crystal  space group  case  theory  remark  result
amorphous Si59Al25Sr16 oxide  -  -  ML-HSE06  a learned potential made the glass  estimated gap with tail states 5.58 eV
SnO2-ended BaSnO3(001)–Nb(110) interface  -  -  ML-r2SCAN+rVV10 with HSE06 band edges  -  electron injection barrier -0.67 eV
P-6m2 WC(11-20) on Cmce Ga(001)  -  -  ML-r2SCAN+rVV10  this method failed a lab check  work of separation 3.07 J m-2
Ir(100) contact to 1L MoSe2  -  -  ML-r2SCAN+rVV10  -  unrelaxed work of separation W_sep 1.51 J m-2
LaHfCu2Au2  Pmmm, orthorhombic  -  ML-r2SCAN  -  estimated E_g 0.00 eV
Ba2SrLa9Fe12O36  P4mm  -  ML-r2SCAN+U  -  intraband plasma frequency 1.69 eV
Fe2Si3Po3O15  C2/c, monoclinic  -  ML-r2SCAN  -  E_form -1.96 eV/atom
Bi(0001) contact to 1L BiOCl  -  -  ML-r2SCAN+rVV10  -  unrelaxed work of separation W_sep 0.26 J m-2
crystalline Ca3NbC4 on amorphous ZrO2 with 7 O/nm² between them  -  -  ML-r2SCAN  a learned potential made the glass  unrelaxed work of separation 3.11 J m-2
LaZn(110) [Pm-3m]/CuAlO2(11-20) [P63/mmc]  -  -  ML-r2SCAN+rVV10  this method failed a lab check  work of separation 1.83 J m-2
Ta0.9Ge0.1O2.45–1L MoTe2 interface  -  -  ML-r2SCAN with hybrid band edges  a learned potential made the glass; this method failed a lab check  conduction band offset (CBO, Ta0.9Ge0.1O2.45 relative to MoTe2) 0.48 eV
Sc6Au2O  P21/c, monoclinic  (10-1) surface plane  ML-r2SCAN+rVV10  -  work function φ 3.41 eV
AcIrF7  P21, monoclinic  300 K  ML-r2SCAN  -  phonon thermal conductivity of the isotopically pure crystal 1.23 W/m·K
GdThBiTe5  P-3m1, trigonal  point defect Sb(Te)  ML-HSE06  further charges may be stable  (0/1-) CTL above the VBM 0.29 eV
HfSiO4–LaPt interface  -  -  ML-r2SCAN  a learned potential made the glass; this method failed a lab check  effective gate work function φ_m,eff 3.75 eV
Hf6AlSn2  Fm-3m, cubic  -  ML-r2SCAN  -  bulk modulus 116 GPa
BaSiAs8O12F6  P2/m, monoclinic  (210) surface plane  ML-r2SCAN  -  ionization energy 6.56 eV
AgCuInGaTe4  I-4, tetragonal  point defect Zn(Ga)  ML-HSE06  further charges may be stable  (0/1-) CTL above the VBM 0.03 eV
NiRu2Ir6  C2/m  neutral Ru vacancy, Ru-rich  ML-r2SCAN  -  formation enthalpy 2.00 eV
amorphous 43.3Bi2O3–29.9TiO2–14.2Al2O3–12.6ZnO (mol%)  -  -  ML-r2SCAN with HSE06's shift  a learned potential made the glass; this method failed a lab check  estimated E_g (Tauc) 3.52 eV
CdSiAsP  I212121, orthorhombic  point defect H(i)  ML-HSE06  further charges may be stable  (1+/0) CTL above the VBM 1.30 eV
NbVTe2Cl6O2F8  Pm, monoclinic  -  ML-HSE06  -  ε_inf 2.94
amorphous Si0.52Al0.24Ba0.24O1.255N0.257  -  -  ML-r2SCAN with HSE06's shift  a learned potential made the glass; this method failed a lab check  estimated E_g (Tauc) 5.30 eV
Cr4GaGe2S9  R3, rhombohedral  -  ML-r2SCAN  -  E_form -0.76 eV/atom